Estimates for ideal, clean interfaces

| Formula | Method | Remark | Result |
|---|---|---|---|
| Au(100) on Li2CN2(100) | ML-predicted r²SCAN+rVV10 | this method failed a lab check: work of separation | work per unit area to separate the interface into two free surfaces 0.62 J m-2 |
| Ni3S2(10-11) on InP(110) | ML-predicted r²SCAN+rVV10 | this method failed a lab check: work of separation | work per unit area to separate the interface into two free surfaces 1.1 J m-2 |
| Ca2ZnN2(001) on SrMg2N2(10-11) | ML-predicted r²SCAN+rVV10 | - | work per unit area to separate the interface into two free surfaces 1.6 J m-2 |
| Ru(0001) on MgS(100) | ML-predicted r²SCAN+rVV10 | this method failed a lab check: work of separation | work per unit area to separate the interface into two free surfaces 1.5 J m-2 |
| Sr-ended SrVO3(001) covered by Cu(001) | ML-predicted r²SCAN+rVV10 | this method has passed no lab check, and failed one on pairs that react | reversible work per unit area to separate the interface into two free surfaces 1.01 J m-2 |
| MnPt(110) on BiFeO3(11-20) | ML-predicted r²SCAN+rVV10 | this method failed a lab check: work of separation | work per unit area to separate the interface into two free surfaces 1.99 J m-2 |
| GdNbO4(010) on NaHF2(01-12) | ML-predicted r²SCAN+rVV10 | - | work per unit area to separate the interface into two free surfaces 0.64 J m-2 |
| ScB2(11-20) on Cu6Sn5(001) | ML-predicted r²SCAN+rVV10 | - | work per unit area to separate the interface into two free surfaces 3.06 J m-2 |
| P63/mmc Ti2AlC(0001) on P4/mmm NbIr(100) | ML-predicted r²SCAN+rVV10 | - | work per unit area to separate the interface into two free surfaces 5.37 J m-2 |
| I4/mcm Zr2Ni(110) on P-6m2 NbN(10-10) | ML-predicted r²SCAN+rVV10 | - | work per unit area to separate the interface into two free surfaces 3.66 J m-2 |
| P63/mmc Ti2AlC(0001) on I-42m Cu2ZnGeS4(103) | ML-predicted r²SCAN+rVV10 | this method failed a lab check: work of separation | work per unit area to separate the interface into two free surfaces 3.63 J m-2 |
| N-ended Ti3AlN(111) covered by Ce(111) | ML-predicted r²SCAN+rVV10 | this method has passed no lab check, and failed one on pairs that react | reversible work per unit area to separate the interface into two free surfaces 3 J m-2 |
| CaSe(100) on LuNiSb(110) | ML-predicted r²SCAN+rVV10 | - | work per unit area to separate the interface into two free surfaces 0.78 J m-2 |
| RuAl2(001) on Pr2O2Te(103) | ML-predicted r²SCAN+rVV10 | - | work per unit area to separate the interface into two free surfaces 1.25 J m-2 |
| CoAl(110) on AlInAs2(100) [zincblende (110)] | ML-predicted r²SCAN+rVV10 | this method failed a lab check: work of separation | work per unit area to separate the interface into two free surfaces 2.09 J m-2 |
| Cu3Sn(001) on Ba2ZnN2(001) | ML-predicted r²SCAN+rVV10 | this method failed a lab check: work of separation | work per unit area to separate the interface into two free surfaces 1.27 J m-2 |
| Co2AlSi2(11-20) on CrB(010) | ML-predicted r²SCAN+rVV10 | - | work per unit area to separate the interface into two free surfaces 4.11 J m-2 |
| tetragonal BaTiO3(100) on SnF4(001) | ML-predicted r²SCAN+rVV10 | - | work per unit area to separate the interface into two free surfaces 0.66 J m-2 |
| TaO2(100) on Ba3SiO5(110) | ML-predicted r²SCAN+rVV10 | this method failed a lab check: work of separation | work per unit area to separate the interface into two free surfaces 1.92 J m-2 |
| Na(110) on Zr2Se(110) | ML-predicted r²SCAN+rVV10 | - | work per unit area to separate the interface into two free surfaces 0.99 J m-2 |
| Ti(0001) on Pd3Te2(021) | ML-predicted r²SCAN+rVV10 | - | work per unit area to separate the interface into two free surfaces 3.69 J m-2 |
| Nb3Si2(110) on Ta3Al2C(110) | ML-predicted r²SCAN+rVV10 | - | work per unit area to separate the interface into two free surfaces 5.42 J m-2 |
| Ag(110) on Co2B(101) | ML-predicted r²SCAN+rVV10 | - | work per unit area to separate the interface into two free surfaces 2.52 J m-2 |
| BiInO3(010) on WSe2(0001) | ML-predicted r²SCAN+rVV10 | - | work per unit area to separate the interface into two free surfaces 0.37 J m-2 |
| Sr(10-11) on Sr2NBr(10-14) | ML-predicted r²SCAN+rVV10 | this method failed a lab check: work of separation | work per unit area to separate the interface into two free surfaces 0.59 J m-2 |
| YF3(111) covered by Zr(0001) | ML-predicted r²SCAN+rVV10 | this method failed a lab check: a work of adhesion's change between two substrates | reversible work per unit area to separate the interface into two free surfaces 1.29 J m-2 |
| PtSn2(110) on BeF2(10-11) | ML-predicted r²SCAN+rVV10 | this method failed a lab check: work of separation | work per unit area to separate the interface into two free surfaces 0.42 J m-2 |
| Cu3Au(100) on YB2(10-11) | ML-predicted r²SCAN+rVV10 | - | work per unit area to separate the interface into two free surfaces 3.23 J m-2 |
| Pt2Si(101) on ScSi(001) | ML-predicted r²SCAN+rVV10 | - | work per unit area to separate the interface into two free surfaces 2.87 J m-2 |
| PtSe2(0001) on PtCoO2(01-12) | ML-predicted r²SCAN+rVV10 | - | work per unit area to separate the interface into two free surfaces 1 J m-2 |
| MnIr(110) on RbCl(110) | ML-predicted r²SCAN+rVV10 | this method failed a lab check: work of separation | work per unit area to separate the interface into two free surfaces 0.53 J m-2 |
| Ge(100) on ZnAl2Te4(100) | ML-predicted r²SCAN+rVV10 | - | work per unit area to separate the interface into two free surfaces 0.94 J m-2 |